Machine-learning estimates for materials that may not exist:

* Mg4IrCu3 [P4/mmm]: ML-r2SCAN mean sound velocity vm 2.87 km/s
* Ti2Be2SiGe2Te12 [P2_1/c]: ML-r2SCAN+rVV10 bulk-to-shear modulus ratio 1.57
* Pnma NdScO3(001)/P6_3/mmc MoSe2(0001): ML-r2SCAN+rVV10 shortest interatomic distance across the interface 3.03 Å
* Sr28Sc7Mn5In35Fe2 [P3m1]: ML-r2SCAN ratio of absorption cross-section to particle volume for a small sphere suspended in water at wavelengths of 400 to 700 nm 19.4 μm²/μm³
* RuSe3 [P2_1/m]: ML-r2SCAN+rVV10 and r2SCAN dimensionless Fröhlich coupling strength for electrons 0.201
* Mn2Pt6Rh [Fm-3m]: ML-r2SCAN energy of the lowest non-ferromagnetic order relative to the ferromagnetic state -2 meV per magnetic atom
* MgSeO4 [I41/a]: ML-PBE0, of the electrons alone, at long wavelengths refractive index 1.72
* Y2Fe2O7 [I4_1/a]: ML-r2SCAN+U estimated ∂Eg/∂(ln V) -0.86 eV
* P-3m1 CaI2(0001)/Pnma ThS2(100): ML-r2SCAN+rVV10 interface dipole Δ -0.21 eV
* RbBa2P5O15 [Pc]: ML-PBEsol Young's modulus E 49.3 GPa
* Sr2Sn3Ge [Fmmm]: ML-r2SCAN largest principal value of ωp 4.50 eV
* Al2Pd3Si2 [Pbam]: ML-r2SCAN elastic tensor component C13 110 GPa
* Ge6SbTe8As [Cm]: ML-r2SCAN+rVV10 estimated Eg^dir (with SOC) 0.37 eV
* ZnAl3SnP5 [P1], (-112) slab: ML-r2SCAN energy of filled surface states above the top of the valence band 0.230 eV
* junction between Al0.125Ga0.875As0.625Sb0.375 and InP (substrate: InP(001)): ML-HSE06 with spin–orbit coupling estimated bandgap of the first layer 0.81 eV
* P-3m1 ZrTe2(0001)/I4_1/amd HfSiO4(100): ML-r2SCAN+rVV10 shortest interatomic distance across the interface 3.20 Å
* Ta3Fe2Ni3 [Cmcm]: ML-LDA V/N 12.9 Å3/atom
* Fe4TeS4O3 [P4/mmm]: ML-r2SCAN+rVV10 elastic tensor component C12 70 GPa
* Ca3AsN [Pnma], at 300 K: ML-r2SCAN+rVV10 isochoric volumetric heat capacity 1.75 MJ/(m³ K)
* CeFe2Hf2O8 [C2/m]: ML-HSE06 volume magnetization μ0M 0.004 T
* YInNi3Pd18Rh4 [P-62m]: ML-r2SCAN density of states at the Fermi level with spin-orbit coupling 0.84 per eV per atom
* Y3Ti7Ga3Rh3 [P-31m]: ML-r2SCAN minimum unscreened plasma energy over polarizations 1.77 eV
* AgBi2Te3I [Cm]: ML-r2SCAN with spin–orbit coupling energy separation of the spin-split conduction bands 97.8 meV
* Ta3Ag2N2 [R-3m]: ML-r2SCAN D_calc 13.7 g/cm³